Estimated by a model fitted to DFT

compound	functional	remark	interfacial work of separation [J/m²]
Fm-3m HoN(100) on P63/mmc WSe2(0001)	estimated r2SCAN+rVV10	-	0.46
I4/mcm Fe2B(001) on P6/mmm NdGa2(0001)	estimated r2SCAN+rVV10	-	3.54
TbHg(100)/TiSi2(111) [Fddd] junction	estimated r2SCAN+rVV10	-	2.8
Cs(111)/MoP2(111) junction	estimated r2SCAN+rVV10	-	0.95
YMg(111)/CaCd2Sb2(0001) junction	estimated r2SCAN+rVV10	this method failed a lab check: work of separation	2.17
NdZn(111)/Cu(100) junction	estimated r2SCAN+rVV10	-	2.65
Re(10-11)/CsICl2(01-12) junction	estimated r2SCAN+rVV10	this method failed a lab check: work of separation	2.01
V2GaC(0001)/SrMg2As2(0001) junction	estimated r2SCAN+rVV10	this method failed a lab check: work of separation	2.17
P42/nmc ZrO2(001) on Cmmm CdUO4(010)	estimated r2SCAN+rVV10	-	1.48
Al(110)/BaTe(100) junction	estimated r2SCAN+rVV10	this method failed a lab check: work of separation	0.5
YB-terminated YB2(11−21) (aluminium diboride structure)–Tl(0001) interface	estimated r2SCAN+rVV10	this method has passed no lab check, and failed one on pairs that react	1.15
CrSb(10-10)/Ta2C(01-11) junction	estimated r2SCAN+rVV10	-	2.84
Im-3m Cr(100) on P4/mmm NbRu(101)	estimated r2SCAN+rVV10	-	3.67
HoHg(110)/LaZn5(11-21) junction	estimated r2SCAN+rVV10	-	2.19
Fm-3m Pt(111) on Fm-3m LaH2(111)	estimated r2SCAN+rVV10	-	3.66
I-42d CuBSe2(101) on I-42d CaGeN2(001)	estimated r2SCAN+rVV10	-	1.47
P63/mmc Ta4AlC3(0001) on P63/mmc BN(0001)	estimated r2SCAN+rVV10	this method failed a lab check: work of separation	0.51
LiGaO2(100) (β-NaFeO2 structure)–Ti(0001) interface	estimated r2SCAN+rVV10	this method failed a lab check: a work of adhesion's change between two substrates	3.02
HfB2(10-11)/Hf5Ge3(10-10) junction	estimated r2SCAN+rVV10	-	4.25
TiSe(10-10)/NiF2(100) junction	estimated r2SCAN+rVV10	this method failed a lab check: work of separation	0.44
CuAu(001)/Ta2C(01-11) junction	estimated r2SCAN+rVV10	-	3.75
I4/mcm CuAl2(101) on C2/m Ga4GeO8(20-1)	estimated r2SCAN+rVV10	this method failed a lab check: work of separation	1.01
AgMg(110) on ScN(001) (rock salt structure)	estimated r2SCAN+rVV10	this method failed its lab check	1.03
TaB2(10-11)/Zn2SnO4(010) [spinel (110)] junction	estimated r2SCAN+rVV10	this method failed a lab check: work of separation	2.65